| Formula | Functional | Remark | Electron barrier [eV] |
|---|---|---|---|
| single-layer WSi2N4 contacted by titanium diselenide | ML-r2SCAN+rVV10 with HSE06 band edges | this method failed a lab check | 2.32 |
| single-layer germanium monosulfide contacted by iron(110) | ML-r2SCAN+rVV10 with HSE06 band edges | this method failed a lab check | 1.09 |
| single-layer zirconium diselenide contacted by Cu3Au(111) | ML-r2SCAN+rVV10 with HSE06 band edges | this method failed a lab check | 0.23 |
| single-layer gallium telluride contacted by cadmium(10-10) | ML-r2SCAN+rVV10 with HSE06 band edges | this method failed a lab check | 0.53 |